Machine-learning estimates, not calculations

ZrO2 (P42/nmc), migration of interstitial Zn, tetragonal, charge +2
functional: ML-r2SCAN
energy barrier for diffusion (excluding formation): 1.08 eV

SiC (F-43m), interstitial Co atoms [0], 3C
functional: ML-predicted r2SCAN
diffusion barrier: 1.66 eV

Y3Al5O12, Nb interstitial, q = +5, garnet
functional: ML-r2SCAN
hopping barrier for long-range diffusion: 1.95 eV

InP (F-43m), Ni migration by the interstitial mechanism, zinc-blende, charge 0
functional: ML-estimated HSE06
rate-limiting migration barrier: 0.7 eV

zinc-blende GaSb, Ca in interstitial configuration [+2]
functional: ML-r2SCAN
migration energy: 1.29 eV

Sc2O3 (Ia-3), -1 state of interstitial N atoms, bixbyite
functional: ML-predicted r2SCAN
hopping barrier for long-range diffusion: 1.66 eV

ZnS (F-43m), Ge migration by the interstitial mechanism, zinc-blende, charge +2
functional: ML-predicted r2SCAN
long-range migration barrier: 0.89 eV